Compound, Theory, Remark, Estimated Tauc gap [eV]
melt-quenched amorphous (Ta2O5)0.465(HfO2)0.45(Nb2O5)0.085, ML-r²SCAN with HSE06's shift, a learned potential made the glass; this method failed a lab check, 4.56
melt-quenched amorphous In15Te37Se48 (at.%), ML-r²SCAN with HSE06's shift, a learned potential made the glass; this method failed a lab check, 0.78
amorphous Al48Hf42Si5Zr5 oxynitride with 5% N, ML-r²SCAN with HSE06's shift, a learned potential made the glass; this method failed a lab check, 5.03
amorphous Ir73Ti15La12 oxide, ML-r²SCAN with HSE06's shift, a learned potential made the glass; this method failed a lab check, 3.68
melt-quenched amorphous (HfO2)0.64(TeO2)0.36, ML-r²SCAN with HSE06's shift, a learned potential made the glass; this method failed a lab check, 4.02
melt-quenched amorphous (MgO)0.64(SiO2)0.22(GeO2)0.14, ML-r²SCAN with HSE06's shift, a learned potential made the glass; this method failed a lab check, 4.76
amorphous Hf78Pb12Cu10 oxide, ML-r²SCAN with HSE06's shift, a learned potential made the glass; this method failed a lab check, 4.09
melt-quenched amorphous Si0.72Zr0.17Y0.11O0.581N0.909, ML-r²SCAN with HSE06's shift, a learned potential made the glass; this method failed a lab check, 3.69
melt-quenched amorphous (MgO)0.889(Ta2O5)0.111, ML-r²SCAN with HSE06's shift, a learned potential made the glass; this method failed a lab check, 5.01
melt-quenched amorphous (B2O3)0.51(La2O3)0.49, ML-r²SCAN with HSE06's shift, a learned potential made the glass; this method failed a lab check, 6.09
melt-quenched amorphous Si0.52Al0.23Mg0.18Sr0.07O0.75N0.59, ML-r²SCAN with HSE06's shift, a learned potential made the glass; this method failed a lab check, 4.93
amorphous Nb16.5Si14.1O69.4, ML-r²SCAN with HSE06's shift, a learned potential made the glass; this method failed a lab check, 4.50
melt-quenched amorphous Ge0.53Al0.47O0.883N0.588, ML-r²SCAN with HSE06's shift, a learned potential made the glass; this method failed a lab check, 3.81
melt-quenched amorphous (La2O3)0.393(HfO2)0.519(Lu2O3)0.089, ML-r²SCAN with HSE06's shift, a learned potential made the glass; this method failed a lab check, 5.30
amorphous Ge39Ba61, ML-r²SCAN with HSE06's shift, a learned potential made the glass; this method failed a lab check, 1.58
melt-quenched amorphous (HfO2)0.6(SiO2)0.25(ZrO2)0.15, ML-r²SCAN with HSE06's shift, a learned potential made the glass; this method failed a lab check, 5.54
amorphous B45Ni39La16 oxide, ML-r²SCAN with HSE06's shift, a learned potential made the glass; this method failed a lab check, 4.90
melt-quenched amorphous (SiO2)0.675(P2O5)0.139(B2O3)0.126(La2O3)0.06, ML-r²SCAN with HSE06's shift, a learned potential made the glass; this method failed a lab check, 6.89
melt-quenched amorphous (HfO2)0.455(Sc2O3)0.198(TiO2)0.347, ML-r²SCAN with HSE06's shift, a learned potential made the glass; this method failed a lab check, 4.37
melt-quenched amorphous (SiO2)0.58(Al2O3)0.148(GeO2)0.185(B2O3)0.086, ML-r²SCAN with HSE06's shift, a learned potential made the glass; this method failed a lab check, 5.76
melt-quenched amorphous Ga0.58Ta0.42O1.725N0.13, ML-r²SCAN with HSE06's shift, a learned potential made the glass; this method failed a lab check, 4.39
melt-quenched amorphous Si0.55Ca0.34Y0.11O0.689N0.611, ML-r²SCAN with HSE06's shift, a learned potential made the glass; this method failed a lab check, 4.62
melt-quenched amorphous (SiO2)0.856(B2O3)0.07(SrO)0.075, ML-r²SCAN with HSE06's shift, a learned potential made the glass; this method failed a lab check, 7.30
melt-quenched amorphous Ge15Sb42Se43 (at.%), ML-r²SCAN with HSE06's shift, a learned potential made the glass; this method failed a lab check, 0.66
melt-quenched amorphous Hf0.5Si0.33Al0.17O0.766N0.766, ML-r²SCAN with HSE06's shift, a learned potential made the glass; this method failed a lab check, 3.79
melt-quenched amorphous Hf0.68Al0.32O0.808N0.688, ML-r²SCAN with HSE06's shift, a learned potential made the glass; this method failed a lab check, 3.53
melt-quenched amorphous (MgO)0.497(Al2O3)0.216(SiO2)0.196(P2O5)0.092, ML-r²SCAN with HSE06's shift, a learned potential made the glass; this method failed a lab check, 5.84
melt-quenched amorphous (Bi2O3)0.51(Al2O3)0.49, ML-r²SCAN with HSE06's shift, a learned potential made the glass; this method failed a lab check, 3.55
melt-quenched amorphous (HfO2)0.67(SrO)0.249(Na2O)0.081, ML-r²SCAN with HSE06's shift, a learned potential made the glass; this method failed a lab check, 5.44
melt-quenched amorphous Ge34Si16As7Te43 (at.%), ML-r²SCAN with HSE06's shift, a learned potential made the glass; this method failed a lab check, 0.58
melt-quenched amorphous (ZrO2)0.55(HfO2)0.28(SiO2)0.12(SrO)0.05, ML-r²SCAN with HSE06's shift, a learned potential made the glass; this method failed a lab check, 5.29
melt-quenched amorphous (MgO)0.606(Al2O3)0.143(GeO2)0.251, ML-r²SCAN with HSE06's shift, a learned potential made the glass; this method failed a lab check, 4.40